ML-r²SCANh gives Sr2RhO5 (space group Pna21) a low-frequency dielectric constant of 17.4.
ML-HSE06 predicts that lithium aluminum oxide (LiAlO2) (space group R-3m) has a low-frequency dielectric constant of 11.2.
ML-r2SCAN gives Zr3Ti3Si2O16 (space group Cc) a low-frequency dielectric constant of 24.1.
ML-r²SCAN and r²SCAN+rVV10 predicts that aluminum thiophosphate (AlPS4) (space group I-4) has a low-frequency dielectric constant of 6.7.
ML-r²SCAN and r²SCAN+rVV10 predicts that BaIn2Te4 (space group Cccm) has a low-frequency dielectric constant of 11.3.
ML-r²SCAN and r²SCAN+rVV10 predicts that AsO(BiO3) (space group Pcca) has a low-frequency dielectric constant of 32.3.
ML-r2SCAN gives NiGa2TiO6 (space group R3) a low-frequency dielectric constant of 19.4.
ML-r²SCAN and HSE06 predicts that CoY2Se4 (space group P42/mnm) has a low-frequency dielectric constant of 15.6.